Machine-learning estimates, not calculations

surrogate r2SCAN+rVV10 predicts that NaCl-type ErAs (100) deposited on tetragonal Pt3Ge (101) has a work of separation of 2.24 J/m^2.
surrogate r2SCAN+rVV10 predicts that orthorhombic OsP2 (010) deposited on trigonal GaAsO4 (01-12) has a work of separation of 1.09 J/m^2.
surrogate r2SCAN+rVV10 gives Pmn21 WTe2(001) on I41/amd YVO4(110) (remark: this method failed a lab check: work of separation) a work of separation of 0.32 J/m^2.
surrogate r2SCAN+rVV10 gives scheelite-type ZrGeO4 (001) deposited on orthorhombic K2S3 (100) a work of separation of 0.61 J/m^2.
surrogate r2SCAN+rVV10 gives hexagonal Tc (10-11) deposited on orthorhombic Ba2ZnSb2 (010) (remark: this method failed a lab check: work of separation) a work of separation of 1.71 J/m^2.
surrogate r2SCAN+rVV10 gives cubic LuPd (100) deposited on trigonal Ag2F (01-11) a work of separation of 3.69 J/m^2.
surrogate r2SCAN+rVV10 predicts that Td-WTe2 (001) deposited on cubic PtAl (110) has a work of separation of 0.93 J/m^2.
surrogate r2SCAN+rVV10 gives orthorhombic ScGe (111) deposited on orthorhombic LaCrO3 (100) (remark: this method failed a lab check: work of separation) a work of separation of 2.13 J/m^2.